At the ML-r2SCAN meta-GGA level, Fe6Ir2C in P-3m1 shows a single-crystal elastic constant C13 of 148 GPa.

At the ML-r2SCAN meta-GGA level, tetragonal Sr2AuSn7 in No. 115 shows a perceptual lightness L* of 82.4.

At the ML-r2SCAN meta-GGA level, Ba4Sr12Ga3Rh in I4/mmm shows a lowest Drude plasma frequency of 1.11 eV.

According to ML-r²SCAN+U+rVV10, orthorhombic Mg2Bi2O5 in No. 55 has a crystal density of 7.26 g/cm3.

At the ML-r²SCAN+rVV10 level, tetragonal Sc5GeBi4 in No. 87 shows a R_min at the reflectivity dip of 41.0 %.

According to ML-r²SCAN+rVV10, the bismuth ruthenate (111) [Fd-3m]/hafnium diboride (0001) [P6/mmm] interface has a contact potential difference Φ(film) − Φ(substrate) of 0.01 eV.

At the ML-HSE06+SOC level, Al0.125Ga0.875N/Cd0.125Zn0.875O on GaN(0001) shows a predicted energy gap of the first layer of 3.37 eV.

According to ML-r2SCAN meta-GGA, tetragonal Zr5Fe4Au in No. 123 has an ε″(633 nm) of 19.2.